Values estimated by a neural network.

Q: What does ML-DFT-r2SCAN give for Rh4GaPd3Ca2 (P-4m2, no. 115)?
A: The estimated energy gap is 0.00 eV.

Task: estimate the ML-DFT-r2SCAN result for FrK5F6 (C2/m).
Answer: formation enthalpy -2.89 eV atom⁻¹

Task: estimate the ML-DFT-r2SCAN result for Pd2Y2La2O (I4/mmm, no. 139).
Answer: formation enthalpy -1.37 eV atom⁻¹

Task: estimate the ML-DFT-r2SCAN result for a (0001) slab of Zn17MgY (R3m, no. 160).
Answer: surface energy γ 0.97 J m-2

Q: What does ML-DFT-r2SCAN give for a (40-1) slab of AuNaP2 (C2/c, no. 15)?
A: The surface energy γ is 0.47 J m-2.

Q: What does ML-DFT-HSE06 give for In8Zn7HgP8S8 (P1, no. 1)?
A: The estimated energy gap is 1.72 eV.

Q: What does ML-r2SCAN+rVV10 give for a (100) slab of CPSeOF5 (C2/c, no. 15)?
A: The surface energy γ is 0.11 J m-2.

Q: What does ML-DFT-r2SCAN give for Ca2P6O17 (P21, no. 4)?
A: The effective mass of holes is 18.6 m₀.

Q: What does ML-DFT-r2SCAN give for a (010) slab of OsHf2 (Cmcm, no. 63)?
A: The work function Φ is 4.01 eV.

Task: estimate the ML-DFT-r2SCAN result for Pd2NiO6 (P-31m, no. 162).
Answer: K_0 91 GPa

Q: What does ML-r2SCAN with HSE06 band edges give for Na on C's site in C14H6AgN7O3 (Cm) (in the growth that favours it most) (remark: further charges may be stable)?
A: The formation energy ΔE_f with the Fermi level at the center of the bandgap is 2.54 eV.

Task: estimate the ML-DFT-r2SCAN result for Be15Ag2Sr2 (R-3m, no. 166).
Answer: unscreened plasma frequency 3.69 eV

Q: What does ML-DFT-r2SCAN give for AlIrTi6 (Amm2, no. 38)?
A: The unscreened plasma frequency is 1.88 eV.

Q: What does ML-DFT-r2SCAN give for a (110) slab of ZrHfSe4 (I41/amd, no. 141) (from the bulk band edges)?
A: The IP is 5.85 eV.

Task: estimate the ML-r2SCAN+rVV10 result for MgSr2Sb2 (Cmc21, no. 36).
Answer: K_0 35.4 GPa

Q: What does ML-DFT-r2SCAN give for HgAgBa2Se2H2 (P-4m2, no. 115)?
A: The effective mass of holes is 0.85 m₀.